Crystal  Space group  System  Functional  Remark  Result
P63/mmc MoSe2(0001)/R-3m NaN3(01-12) junction  -  -  ML-r²SCAN+rVV10 with HSE06 band edges  -  valence offset (film less substrate) 0.74 eV
CrPd6Ag  P4/mmm  -  ML-DFT (r2SCAN)  -  plasma frequency 3.85 eV
amorphous SiO2/HfO2 with an oxide layer of 75% Ge and 25% Al  -  -  ML-DFT (r2SCAN)  a learned potential made the glass; this method failed a lab check; the HfO2 is largely crystalline  threshold shift 0.022 V
cubic InGa3Sb2As2  P-43m  -  ML-r²SCAN+rVV10  -  mean linear thermal expansion at 300 K 6.3 ppm/K
triclinic Sr6Si2B6O19  P-1  -  ML-DFT (r2SCAN)  -  estimated band gap 5.65 eV
Al3Mo on top of amorphous SiO2  -  -  ML-DFT (r2SCAN)  a learned potential made the glass; this method failed a lab check  effective work function 4.00 eV
tetragonal MgIr4Zn8  I4/mmm  -  ML-DFT (r2SCAN)  -  shear modulus 62 GPa
glassy Al4B  -  -  ML-DFT (r2SCAN)  a learned potential made the glass; the modulus is about 15% above a fully relaxed glass's  Young's modulus 96 GPa
K0.5Na0.5Ta0.5Nb0.5O3/PbTi0.75Hf0.25O3 on a (001) KTaO3 substrate  -  -  an ML model of a dielectric-dependent hybrid + spin-orbit coupling  this method failed a lab check  electron barrier from the first layer into the second 0.08 eV
Ac3TlSe6  Cmc21  -  ML-HSEsol  -  estimated band gap 1.67 eV
Li2TiO3  Imm2  neutral O vacancy, O-rich  ML-DFT (r2SCAN)  -  formation energy 5.96 eV
NbRh/AlSb(001) Schottky junction  -  -  ML-DFT (r2SCAN)  -  interface energy 0.25 J/m²